Learned estimates of DFT results for possibly hypothetical materials (not first-principles results):

CrRu$_2$Ir (space group Cmcm, no. 63) was studied in ML-r2SCAN meta-GGA, where its ΔH$_f$ equals -0.08 eV/atom.
The (10-13) facet of SrGaAl (space group P6$_3$/mmc, no. 194) was studied in ML-DFT (PBEsol), where its surface energy σ equals 0.86 J m-2.
Within ML-r2SCAN meta-GGA, Be(BH$_4$)$_2$ (space group I4$_1$22, no. 98) is found to have a m$_h$* of 2.51 m_e.
Within ML-r2SCAN meta-GGA, the (001) surface of YWN3 (space group P21/m) (from the bulk band edges) is found to have an E$_{vac}$ − E$_{VBM}$ of 6.02 eV.
Within ML-HSE06+SOC, an InGaAs (In fraction 0.5)/Zn$_{0.25}$Cd$_{0.1875}$Mg$_{0.5625}$S heterostructure grown on InP(001) (remark: this method failed a lab check) is found to have a CBO (Zn$_{0.25}$Cd$_{0.1875}$Mg$_{0.5625}$S − In$_{0.5}$Ga$_{0.5}$As) of 0.77 eV.
Within ML-r2SCAN meta-GGA, Sc2In2FeCoNiRh4 (space group P4/mmm) is found to have a plasma frequency of 2.88 eV.
Li$_3$GeP$_2$S$_5$ (space group C2/m, no. 12) was studied in ML-r²SCAN and r²SCAN+rVV10, where its electronic contribution to the dielectric constant equals 5.72.
Within ML-r2SCAN meta-GGA, the (11-2) facet of Y$_4$PbTi$_2$O$_{12}$ (space group C2/m, no. 12) is found to have a surface energy σ of 1.01 J m-2.
Ba$_3$SiO$_5$(110) (I4/mcm) with a KZnF$_3$(100) (Pm-3m) overlayer, fit 2 was studied in ML-r²SCAN+rVV10 (remark: this method failed a lab check), where its W$_{sep}$ equals 1.73 J m-2.
Within ML-r²SCAN+rVV10, amorphous Hf72Sr18Zr10 oxide (remark: a learned potential made the glass) is found to have an elastic modulus (E) of 123 GPa.
Within ML-r²SCAN+U, LaVSiO$_6$ (space group C2, no. 5) (T = 300 K) is found to have a monoisotopic lattice thermal conductivity of 2.93 W m-1 K-1.
LaZn(110) (Pm-3m) with a MnPd(110) (P4/mmm) overlayer was studied in ML-r²SCAN+rVV10 (remark: this method failed a lab check), where its W$_{sep}$ equals 2.67 J m-2.
Mg8Se2O5Cl2 (space group Immm) was studied in ML-r²SCAN+rVV10, where its estimated energy band gap equals 3.29 eV.
The (100) facet of Ti$_{11}$Se$_4$ (space group C2/m, no. 12) was studied in ML-RPBE, where its DFT-RPBE adsorption energy E$_{ads}$ of O equals -3.30 eV.
an In$_{0.4375}$Ga$_{0.5625}$As$_{0.625}$P$_{0.375}$/SiGe (Ge fraction 0.90625) heterostructure grown on GaAs(001) was studied in ML-HSE06+SOC (remark: this method failed a lab check), where its VBO (In$_{0.4375}$Ga$_{0.5625}$As$_{0.625}$P$_{0.375}$ − Si$_{0.09375}$Ge$_{0.90625}$) equals -0.52 eV.
Within ML-HSE06+SOC, In0.3125Ga0.6875As/In0.4375Al0.0625Ga0.5As on InP(110) (remark: this method failed a lab check) is found to have a CBO (In$_{0.4375}$Al$_{0.0625}$Ga$_{0.5}$As − In$_{0.3125}$Ga$_{0.6875}$As) of 0.11 eV.
Within ML-r2SCAN meta-GGA, Co$_{18}$Ir$_{39}$Na$_{21}$P$_{22}$ glass (remark: a learned potential made the glass) is found to have a density of 10.15 g cm⁻³.
a β-(Al$_{0.25}$Ga$_{0.75}$)$_2$O$_3$/β-Ga$_2$S$_3$ heterostructure grown on β-AlIn$_{0.25}$Ga$_{0.75}$O$_3$(010) was studied in an ML model of a dielectric-dependent hybrid+SOC (remark: this method failed a lab check), where its CBO (β-Ga$_2$S$_3$ − β-Al$_{0.5}$Ga$_{1.5}$O$_3$) equals -0.47 eV.
CaHBr(001) (P4/nmm) grown on InP(110) (F-43m) was studied in ML-r²SCAN+rVV10 with HSE06 band edges, where its VBO (CaHBr − InP) equals -1.94 eV.
Within ML-r²SCAN+rVV10, the (10-10) facet of KAl$_2$SnAs (space group P6$_3$mc, no. 186) is found to have an E$_{vac}$ − E$_{VBM}$ of 3.38 eV.
Sb(0001) on Sb2O3(100) (valentinite structure) was studied in ML-r²SCAN+rVV10 with HSE06 band edges, where its n-type SBH equals 1.55 eV.
VTiC (space group C2/m, no. 12) was studied in ML-r2SCAN meta-GGA, where its plasma frequency equals 3.35 eV.
Within ML-r²SCAN+U, Ti$_{22}$CuSO$_{48}$ (space group C222, no. 21) is found to have a direction-averaged coefficient of linear thermal expansion (CLTE) at 300 K of 4.5 ppm/°C.
Within ML-r²SCAN+rVV10, In(110) (I4/mmm) with a Na(100) (Im-3m) overlayer (remark: this method failed a lab check) is found to have a W$_{sep}$ of 0.92 J m-2.